A fitted model's guesses for possibly hypothetical materials (not calculations):

Calculations on tetragonal HgCdTe2(100) [zincblende (110)] on monoclinic HfSe3(101), fit 2 with ML-r2SCAN+rVV10 (remark: this method failed a lab check) yield a work of separation per unit area of 0.26 J m⁻².
With ML-r2SCAN+rVV10, we obtain for Cmcm ZrSi2(010) on P213 PtAl(110) (remark: this method failed a lab check) a work of separation per unit area of 3.32 J m⁻².
Calculations on P-3m1 Li2CeN2(0001) on Fm-3m NaF(100) with ML-r2SCAN+rVV10 (remark: this method failed a lab check) yield a work of separation per unit area of 0.47 J m⁻².
With ML-r2SCAN+rVV10, we obtain for hexagonal V2AlC(0001) on hexagonal MoS2(0001) (remark: this method failed a lab check) a work of separation per unit area of 2.30 J m⁻².
With ML-r2SCAN+rVV10, we obtain for cubic Li(110) on tetragonal AgInS2(110) (remark: this method failed a lab check) a work of separation per unit area of 1.95 J m⁻².
Calculations on cubic ScAl3(111) on monoclinic In2Ge2O7(110) with ML-r2SCAN+rVV10 (remark: this method failed a lab check) yield a work of separation per unit area of 1.93 J m⁻².
Calculations on cubic K2O(110) on cubic Cu(100), fit 4 with ML-r2SCAN+rVV10 (remark: this method failed a lab check) yield a work of separation per unit area of 1.20 J m⁻².
Calculations on P4/nmm PbBrF(001) on P42/mnm RuIn3(001) with ML-r2SCAN+rVV10 (remark: this method failed a lab check) yield a work of separation per unit area of 0.41 J m⁻².
With ML-r2SCAN+rVV10, we obtain for tetragonal Ni3P(110) on tetragonal CuGaTe2(110) (remark: this method failed a lab check) a work of separation per unit area of 1.20 J m⁻².
Calculations on hexagonal YSi2(10-11) on orthorhombic BiTaO4(010) with ML-r2SCAN+rVV10 (remark: this method failed a lab check) yield a work of separation per unit area of 0.71 J m⁻².
Calculations on I41/amd Sn(100) on Amm2 BaTiO3(100) with ML-r2SCAN+rVV10 (remark: this method failed a lab check) yield a work of separation per unit area of 0.68 J m⁻².
With ML-r2SCAN+rVV10, we obtain for cubic SrTiO3(110) on hexagonal Ru(10-11), fit 2 (remark: this method failed a lab check) a work of separation per unit area of 1.91 J m⁻².